Estimates for ideal, clean interfaces

According to surrogate r2SCAN+rVV10, Tl (0001) on MoB (112) (α-MoB structure) (remark: this method has passed no lab check, and failed one on pairs that react) has a separation work of 1.63 J/m2.
At the surrogate r2SCAN+rVV10 level, VNi₃ (001) (I4/mmm) grown on Cu₂ZnSnS₄ (001) (I4̄) (remark: this method failed a lab check: work of separation) shows an ideal work of separation (W_sep) of 2.86 J/m2.
According to surrogate r2SCAN+rVV10, Cu (110) (Fm3̄m) grown on Hf₂Te (100) (C2/m) has an ideal work of separation (W_sep) of 2.25 J/m2.
At the surrogate r2SCAN+rVV10 level, Fm-3m Pt(111) on I4/mcm SrS2(100) (remark: this method failed a lab check: work of separation) shows an ideal work of separation (W_sep) of 1.89 J/m2.
At the surrogate r2SCAN+rVV10 level, P63/mmc La(0001) on I4/mmm NbGa3(101) shows an ideal work of separation (W_sep) of 3 J/m2.
According to surrogate r2SCAN+rVV10, AcH₂ (111) (Fm3̄m) grown on TaO₂ (101) (P4₂/mnm) has an ideal work of separation (W_sep) of 1.64 J/m2.
According to surrogate r2SCAN+rVV10, ZnS (101̄0) (P6₃mc) [4H polytype] grown on MgH₂ (110) (P4₂/mnm) has an ideal work of separation (W_sep) of 0.59 J/m2.
At the surrogate r2SCAN+rVV10 level, Fm-3m Pt(110) on P2/c ZnWO4(010) (remark: this method failed a lab check: work of separation) shows an ideal work of separation (W_sep) of 1.14 J/m2.
According to surrogate r2SCAN+rVV10, B₆As (101̄1) (R3̄m) grown on CdS (110) (F4̄3m) has an ideal work of separation (W_sep) of 1.7 J/m2.
At the surrogate r2SCAN+rVV10 level, Pd₇Se₄ (100) (P2₁2₁2) grown on HfZrO₄ (001) (P2₁) [ferroelectric hafnia (100)] (remark: this method failed a lab check: work of separation) shows an ideal work of separation (W_sep) of 1.04 J/m2.
At the surrogate r2SCAN+rVV10 level, Nb₂AlC (0001) (P6₃/mmc) grown on PbTiO₃ (100) (Pm3̄m) (remark: this method failed a lab check: work of separation) shows an ideal work of separation (W_sep) of 3.27 J/m2.
At the surrogate r2SCAN+rVV10 level, Co₂MnSn (100) (Fm3̄m) grown on RbNdS₂ (0001) (R3̄m) (remark: this method failed a lab check: work of separation) shows an ideal work of separation (W_sep) of 0.5 J/m2.
At the surrogate r2SCAN+rVV10 level, NdZn (110) (Pm3̄m) grown on PdTe (101̄0) (P6₃/mmc) shows an ideal work of separation (W_sep) of 1.98 J/m2.
At the surrogate r2SCAN+rVV10 level, TmTl (110) (Pm3̄m) grown on PtCoO₂ (011̄2) (R3̄m) shows an ideal work of separation (W_sep) of 3.14 J/m2.
At the surrogate r2SCAN+rVV10 level, NbAs₂ (001) (C2/m) grown on MoO₂ (100) (P4₂/mnm) shows an ideal work of separation (W_sep) of 2.1 J/m2.
At the surrogate r2SCAN+rVV10 level, MgPd (111) (Pm3̄m) grown on SrMoO₄ (001) (I4₁/a) (remark: this method failed a lab check: work of separation) shows an ideal work of separation (W_sep) of 0.93 J/m2.